Estimates for ideal, clean interfaces

According to ML-r2SCAN+rVV10, CoSi(110) (P2₁3) on a WSi₂(101) (I4/mmm) substrate has an interfacial work of separation of 3.43 J/m2.
At the ML-r2SCAN+rVV10 level, TiAlN₂(001) (P4/mmm) [rock salt (100)] on a ZnTe(110) (F4̄3m) substrate (remark: this method failed a lab check: work of separation) shows an interfacial work of separation of 0.88 J/m2.
According to ML-r2SCAN+rVV10, Os(0001) (P6₃/mmc) on a RhF₃(011̄2) (R3̄c) substrate (remark: this method failed a lab check: work of separation) has an interfacial work of separation of 1.89 J/m2.
At the ML-r2SCAN+rVV10 level, CsBr(110) (Pm3̄m) on a Na₃AgO₂(110) (Ibam) substrate shows an interfacial work of separation of 0.58 J/m2.
At the ML-r2SCAN+rVV10 level, V₃Sn(100) (Pm3̄n) on a Zr₂Se(110) (Pnnm) substrate shows an interfacial work of separation of 3 J/m2.
According to ML-r2SCAN+rVV10, Fd-3m MgCu2(111) on P-3m1 CaMg2As2(0001) (remark: this method failed a lab check: work of separation) has an interfacial work of separation of 1.44 J/m2.
At the ML-r2SCAN+rVV10 level, ScPd₃(110) (Pm3̄m) on a RuO₂(100) (P4₂/mnm) substrate shows an interfacial work of separation of 3.13 J/m2.
At the ML-r2SCAN+rVV10 level, Bi₂Ir₂O₇(111) (Fd3̄m) on a RbNdSe₂(0001) (R3̄m) substrate (remark: this method failed a lab check: work of separation) shows an interfacial work of separation of 0.59 J/m2.